Rough figures, taken from calculations and perturbed at random.

For a Sr (10$\bar{1}$0) (P6$_3$/mmc) contact on Ba$_2$ZrO$_4$ (001) (I4/mmm) (remark: this method failed a lab check: a barrier's change between two metals on one substrate), the approximate r2SCAN+rVV10 with HSE06 band edges Φ$_{Bp}$ is 4.2 eV.
Going by approximate r²SCAN, the association energy ($\mathrm{Mg_{C}}^{+}$ + $\mathrm{Si_{C}}^{0}$ ⇌ ($\mathrm{Mg_{C}}$-$\mathrm{Si_{C}}$)$^{+}$, > 0 is attractive) for the Si–Mg complex (SiC–MgC) in cubic diamond (carbon) should be about 0.91 eV.
With the approximate r2SCAN with HSE06 band edges functional, the Φ$_{Bp}$ for the Al/Si (001) interface (remark: this method failed a lab check: a barrier's change between two contacts on one III–V crystal; this method failed a lab check: a barrier's change between two nitrides or other such compounds on Si or Ge) works out to about 0.62 eV.
Approximate r2SCAN+rVV10 puts the ideal work of separation for Fd-3m Co3O4(110) on R-3m SrCN2(01-12) at 0.9 J/m^2.
